Predictions of a model fitted to DFT for known or invented materials.

With ML-r2SCAN, we obtain for an orthorhombic Hf-Rh-Ga compound HfRh₆Ga₅(201) slab (space group Cmmm) a work function φ of 4.64 eV. With ML-r²SCAN+rVV10 with HSE06 band edges, we obtain for a P1̄ CaGe₂O₅ (100)/Pmn2₁ Cu₂HgSiS₄ (110) stack a valence band offset of CaGe₂O₅ with respect to Cu₂HgSiS₄ of -2.95 eV. With ML-r²SCAN+rVV10 with HSE06 band edges, we obtain for a Mo (110)/BaO-ended BaZrO₃ (001) stack a φ_Bn of 1.01 eV. With ML-r2SCAN, we obtain for tetragonal Gd₂ZrTaRhO₉ (space group P4₂nm) an optical permittivity ε_opt of 5.50.